{"compound": "InGaAs (In content 81.25%)/InAlP (In content 93.75%) heterojunction grown on InP(001)", "method": "ML-HSE06 with spin–orbit coupling", "remark": "this method failed a lab check", "hole barrier from the first layer into the second [eV]": 0.5}
{"compound": "C28H34Ru8O4Ir2", "space_group": "P-1", "method": "ML-r2SCAN+rVV10", "hole mass [m_e]": 12}
{"compound": "Sb₂Te₃(0001) (R3̄m)/CuInTe₂(103) (I4̄2d)", "method": "ML-r2SCAN+rVV10", "remark": "this method failed a lab check", "work of separation [J/m²]": 0.3}
{"compound": "Mg4In2CuNiB2", "space_group": "P4/mbm", "method": "ML-r²SCAN", "predicted band gap [eV]": 0.0}
{"compound": "Fe₃C(110) surface", "space_group": "#62", "method": "ML-r²SCAN", "work function [eV]": 4.5}
{"compound": "non-crystalline Ba₄₁.₅Si₅.₇O₅₂.₈", "method": "ML-r²SCAN", "remark": "a learned potential made the glass", "static dielectric constant": 17}
{"compound": "NbTe2 on Si(111)", "method": "ML-r²SCAN", "interface energy [J/m²]": 0.7}
{"compound": "InScN₂", "space_group": "#156", "system": "N-site vacancy (VN)", "method": "ML-r2SCAN with HSE06 band edges", "remark": "further charges may be stable", "transition level above valence band (0/-1) [eV]": 2.0}